Task: estimate the ML-DFT (r2SCAN) result for orthorhombic As4 Ir4 Sc3 [Imm2].
Answer: ρλ along the worst axis 64 ×10⁻¹⁶ Ω m²

Task: estimate the ML-r2SCAN with HSE06 band edges result for Re on Al's site in BaAl4O7 [Pmn21] (in the growth that favours it most) (remark: further charges may be stable).
Answer: defect formation energy of the -1 charge state for E_F at the valence band edge 7.82 eV

Q: What does ML-r2SCAN+U+rVV10 give for tetragonal Cl18 Fe1 Mg3 Pt2 [P-42₁m]?
A: The energy of the next same-spin conduction band above the lowest conduction band is 0.03 eV.

Task: estimate the ML-DFT (r2SCAN) result for monoclinic K2 Mo1 P4 Ti1 [P2/m].
Answer: spin polarization at the Fermi level 13 %

Task: estimate the ML-DFT (r2SCAN) result for rhombohedral Co1 La3 Mg2 [R-3m].
Answer: A^U 0.83

Q: What does ML-DFT (r2SCAN) give for triclinic Ag2 B2 La2 S3 Se4 [P-1]?
A: The birefringence δ is 0.192.

Task: estimate the ML-DFT (r2SCAN) result for orthorhombic Cu2 Mn1 Sc1 [Immm].
Answer: magnetization 0.014 T

Q: What does ML-DFT (r2SCAN) give for Ca2Ag5 [P-3m1]?
A: The transverse speed of sound is 1.59 km s⁻¹.

Q: What does ML-r2SCAN + SOC give for rhombohedral Ba3 Mo2 O9 [R-3c]?
A: The coefficient α of the SOC-induced valence-band spin splitting is 0.0000 eV Å.

Q: What does ML-DFT (r2SCAN) give for orthorhombic Ca5 Hf1 N3 (110) [Cmmm]?
A: The average surface stress (f_xx + f_yy)/2 (positive in tension) is 0.51 N/m.

Task: estimate the ML-r2SCAN+rVV10 shifted to the HSE06 gap result for trigonal Mg5 Sb4 Sr1 [P-3].
Answer: birefringence Δn at 589 nm 0.230

Task: estimate the ML-DFT (r2SCAN) result for tetragonal Co1 Ir4 Sc5 [P4/mmm].
Answer: largest principal plasma frequency 3.72 eV

Task: estimate the ML-DFT (r2SCAN) result for orthorhombic Ba1 In2 Mg4 Ni2 Pb1 [Cmmm].
Answer: wavelength of the dip in R(λ) 517 nm

Q: What does ML-r2SCAN+U+rVV10 and HSE06 give for triclinic Br24 Co4 Cs8 Na3 Rb1 [P-1]?
A: The refractive index is 1.83.

Q: What does ML-DFT (r2SCAN) give for orthorhombic Cl1 O4 Sr1 Tc1 [Pmn2₁]?
A: The E_g (r2SCAN, no SOC) is 2.83 eV.

Q: What does ML-r2SCAN+rVV10 with HSE06 band edges give for CeO₂(110) with a CoPt(100) overlayer (remark: this method failed a lab check)?
A: The hole injection barrier is 2.72 eV.